compound  space group  functional  result
CaMn8Si3Rh4  P4/mmm  ML-r2SCAN  K_0 114 GPa
Ge₃GaP  P4/mmm  ML-PBEsol  shear modulus μ 42 GPa
Ga(010)/ZnO(101̄0) (wurtzite type) interface  -  ML-r2SCAN+rVV10 with HSE06 band edges  barrier height Φ_Bn -0.1 eV
CrAl2  I4/mmm  ML-r2SCAN  bare plasma frequency ω_pl 3.5 eV